Within ML-BEEF-vdW, on RPBE's structures, Rh₂Ti₃Se₇S (0 0 1) (space group Cm, No. 8) is found to have a BEEF-vdW oxygen adsorption energy E_ads of 0.55 eV.
The (110) surface of WVSi4 (space group P4/mmm) was studied in an ML model of the study of adsorption in HSE06 (starting from r²SCAN's structures), where its E_ads(O) from HSE06 equals -1.08 eV.
Within an ML model of the study of adsorption in HSE06+D4 (starting from r²SCAN+rVV10's structures), the (111) surface of Ga5Al3As8 (space group P-4) is found to have a ΔE_C* (HSE06+D4) of 4.04 eV.
Within an ML model of the study of adsorption in HSE06 (starting from r²SCAN's structures), Ti₅Ta₃N₉ (112̄0) (space group P3m1, No. 156) is found to have an E_ads(H) from HSE06 of -1.12 eV.
Within ML-RPBE, the (10-2) surface of AlRu6Ga3 (space group P21/m) is found to have an adsorption energy of atomic nitrogen at the GGA-RPBE level of -0.46 eV.
Within ML-RPBE, the (001) surface of Sc5NiPb2 (space group I4/mcm) is found to have a RPBE Ead(CO) of -2.57 eV.
Ba₆PdIn (0 0 1) (space group C2/m, No. 12) was studied in ML-RPBE, where its RPBE Ead(CH₃) equals 0.47 eV.
The (011) surface of Zr3PtN (space group Cmcm) was studied in an ML model of the study of adsorption in HSE06+D4 (starting from r²SCAN's structures), where its ΔE_O* (HSE06+D4) equals -3.36 eV.
Hf₃Zr₆Al₃Rh₈S₄ (101̄1) (space group P6̄, No. 174) was studied in an ML model of the study of adsorption in HSE06+D4 (starting from r²SCAN's structures), where its ΔE_N* (HSE06+D4) equals -2.14 eV.
Within ML-r2SCAN meta-GGA, Ti₈CuC₃N₄ (3 1 1) (space group P4₃32, No. 212) is found to have a r²SCAN adsorption energy of F of -2.42 eV.
The (0001) surface of Hf2S (space group P63/mmc) was studied in ML-RPBE, where its adsorption energy of atomic oxygen at the GGA-RPBE level equals -2.93 eV.
CsInO₂ (101̄4) (space group R3̄m, No. 166) was studied in ML-RPBE, where its adsorption energy of atomic chlorine at the GGA-RPBE level equals -0.09 eV.
Within ML-RPBE, Au₃S₂ (0 0 1) (space group I4/mmm, No. 139) is found to have a RPBE Ead(CH₃) of 1.02 eV.
The (110) surface of Sc2Hf5ZrN8 (space group I4/mmm) was studied in ML-RPBE, where its RPBE Ead(OH) equals -1.60 eV.
Within an ML model of the study of adsorption in HSE06+D4 (starting from r²SCAN's structures), the (100) surface of Pr2BC (space group C2/m) is found to have a ΔE_H* (HSE06+D4) of -1.01 eV.
Ta₄Nb₃Si₁₆Te (0001) (space group R3m, No. 160) was studied in ML-RPBE, where its adsorption energy of atomic hydrogen at the GGA-RPBE level equals 0.10 eV.
Within ML-RPBE, the (10-12) surface of BaPt3O4 (space group P-3m1) is found to have an adsorption energy of atomic hydrogen at the GGA-RPBE level of -0.83 eV.
The (001) surface of Ca2V2N (space group P4/mmm) was studied in ML-BEEF-vdW, on RPBE's structures, where its BEEF-vdW oxygen adsorption energy E_ads equals -2.69 eV.
Within ML-r2SCAN meta-GGA, Sc₄P₂SeS (1 0 0) (space group I4̄m2, No. 119) is found to have a r²SCAN adsorption energy of F of -1.79 eV.
Within ML-RPBE, the (111) surface of TaPt6Be (space group Fm-3m) is found to have an adsorption energy of atomic hydrogen at the GGA-RPBE level of -0.43 eV.
Within ML-r2SCAN meta-GGA, the (100) surface of Li9Zr4Cu3Sb16 (space group Pm-3m) is found to have an E_ads of OOH (r2SCAN) of 2.58 eV.
HfZr₂C₃ (101̄2) (space group P3̄m1, No. 164) was studied in ML-RPBE, where its adsorption energy of atomic hydrogen at the GGA-RPBE level equals -0.52 eV.
The (130) surface of Li6H4O (space group Cmcm) was studied in an ML model of the study of adsorption in HSE06 (starting from r²SCAN's structures), where its energy of adsorption of NH₃ from the Heyd–Scuseria–Ernzerhof (HSE06) functional equals -0.54 eV.
Within ML-r2SCAN meta-GGA, the (010) surface of Pr2TiFe17CoPd2 (space group Pm) is found to have a r²SCAN adsorption energy of C of 1.30 eV.